| compound | method | remark | work of adhesion (lesser of the work of separation and twice the metal surface energy) [J/m^2] |
|---|---|---|---|
| Mo-ended Mo3Si(110) (A15 structure)–Tl(0001) interface | ML-r²SCAN+rVV10 | this method failed a lab check | 0.93 |
| ZrSi2(001) (C49 structure)–Tl(0001) interface | ML-r²SCAN+rVV10 | this method failed a lab check | 0.93 |